Surrogate-model predictions for materials that may not exist.

* B₁₄H₁₀Br₂WN₂S₂ in P2/c: ML-r2SCAN+rVV10 hole DOS mass mdh 5.9 m_0
* Dy₂O₂ICl in P4mm: ML-r2SCAN+rVV10 hole DOS mass mdh 3.31 m_0
* Cs₃Ag₃MgBr₈ (cesium silver magnesium bromide) in R3̄m: ML-r2SCAN+rVV10 hole DOS mass mdh 7.5 m_0
* TlInCr₂O₈ (thallium indium chromium oxide) in P3̄m1: ML-DFT (r2SCAN) hole DOS mass mdh 6.1 m_0
* RbSn₂SbSe₉O₂ in Immm: ML-r2SCAN+rVV10 hole DOS mass mdh 2.86 m_0
* MnMoPbSO₈ in P3̄m1: ML-r2SCAN+U hole DOS mass mdh 5.8 m_0
* K₃Al₄(PO₄)₂F₉ in P2₁/m: ML-DFT (r2SCAN) hole DOS mass mdh 10.8 m_0
* AcHO in R3̄m: ML-DFT (r2SCAN) hole DOS mass mdh 3.85 m_0